| formula | space group | case | functional | remark | result |
|---|---|---|---|---|---|
| Cs(BF4)3 | P63/m | - | ML-r²SCAN | - | vibrational free energy at 600 K -83 meV/atom |
| CsRbAl2As2O7 | Imm2 | interstitial H, in the growth that favours it most | ML-r2SCAN with HSE06 band edges | further charges may be stable | defect formation energy at the valence band maximum (q = 0) 2.29 eV |
| triclinic Sc11Gd5O24 | P1 | - | ML-r2SCAN and HSE06 | - | maximum longitudinal piezoelectric strain coefficient 0.8 pC/N |
| orthorhombic AcNa2RbBr6 | Pnma | - | ML-r2SCAN+rVV10 | - | electron density-of-states effective mass 0.67 mₑ |
| monoclinic ZnMg2Te3 | Cc | - | ML-r2SCAN+rVV10 and r2SCAN | - | electron-polaron mass m_pol 0.184 mₑ |
| orthorhombic Ni2Nb | Cmcm | - | ML-r²SCAN | - | energy by which FM order is favored over the best competing order -1 meV per magnetic atom |
| Mg2Zr2P2Ru3 | P63/mmc | - | ML-r²SCAN | - | unscreened free-carrier plasma energy ħω_p 3.39 eV |
| cubic AgCo2FeN | Pm-3m | - | ML-r²SCAN | - | electronic density of states N(E_F) with SO coupling 0.537 per eV per atom |
| interface of Hg0.5Zn0.3125Mg0.1875S with Al0.1875Ga0.8125As0.875P0.125 on a (001) GaAs substrate | - | - | ML-HSE06 with spin–orbit coupling | - | estimated band gap E_g of the second layer 1.66 eV |
| tetragonal Tl2MnTi5Li2 | P4/mmm | - | ML-r²SCAN | - | V/N 17.5 A^3/atom |
| orthorhombic Ta9BiHg8Li2Cs20Te40 | F222 | - | ML-r2SCAN+rVV10 | - | density 5.65 g/cm3 |
| orthorhombic Rh2CuCo2Sc5 | Amm2 | - | ML-r²SCAN | - | resistivity scaling figure of merit ρλ for the best axis 18.6 ×10⁻¹⁶ Ω m² |
| orthorhombic BaGe2B2O8 | Pnma | at 300 K | ML-r²SCAN | - | κ_L,c 2.85 W/mK |
| cubic TmMg(100)/rhombohedral CdCl2(0001) Schottky contact | - | - | ML-r2SCAN+rVV10 with HSE06 band edges | this method failed a lab check; 4f levels left out | hole injection barrier 4.44 eV |
| tetragonal ZrHfGe2O8 | I-4m2 | - | ML-r²SCAN | - | maximum thickness-shear electromechanical coupling coefficient k² 0.1 % |
| monoclinic sulfur trioxide | P2_1/c | - | ML-r²SCAN | - | vibrational free energy at 600 K 0 meV/atom |
| SrRh2P2 | I4/mmm | - | ML-r2SCAN+rVV10 | - | C_abs/V of a small sphere in water (700–1350 nm) 9.4 μm²/μm³ |
| triclinic Co4Si3Ge9Ir12 | P-1 | - | ML-r²SCAN | - | lowest plasmon frequency 22.5 eV |
| hexagonal V5N6 | P6_3/mcm | - | ML-r²SCAN | - | saturation magnetization 0.035 T |
| tetragonal Ag15Ga2In2Ta | P4/mmm | - | ML-r²SCAN | - | resistivity scaling figure of merit ρλ for the best axis 12.9 ×10⁻¹⁶ Ω m² |
| tetragonal MoNi2O4 | P4_122 | - | ML-r2SCAN+U | - | conduction-band effective mass parallel to the ab plane 5.8 mₑ |
| tetragonal Eu2O | P4/nmm | - | ML-r2SCAN+rVV10 | - | ε″ (interband, 0.5 eV) 27.9 |
| tetragonal AlZnCa2 | P4/mmm | - | ML-r²SCAN | - | elastic stiffness constant C44 43.0 GPa |
| hexagonal MoHfN2 | P6/mmm | - | ML-r²SCAN | - | largest local spin moment inside an integration sphere 0.51 μB |